Estimates from a network trained on simulations for real and hypothetical materials (not simulated directly)

| Crystal | Symmetry | Functional | ΔHf [eV per atom] |
|---|---|---|---|
| AgCl3 | P6122, No. 178 | ML-DFT-r2SCAN | -0.40 |